Estimates, from a fitted model

# ML-estimated band gap [electronvolts]; ML-estimated bulk modulus K [gigapascals]
Nb<sub>3</sub>VZn<sub>8</sub>N<sub>12</sub> 2.43 150
Y<sub>0.5658</sub>In<sub>0.3772</sub>O 2.18 90
Rb<sub>2</sub>Ti<sub>0.95</sub>Cs<sub>0.05</sub>Cu<sub>2</sub>S<sub>4</sub> (P4<sub>2</sub>/mcm) 2.21 35
Al0.77In0.23As0.49Sb0.51 1.50 63
SrFBiSe<sub>2</sub> 0.77 50
SrZnPbWO<sub>6</sub> (Fm-3m) 3.06 120
GaCo<sub>6</sub>Te<sub>2</sub>Br<sub>3</sub>O<sub>21</sub> 2.91 53
Cs4SnPb3I10.8Br1.2 1.52 13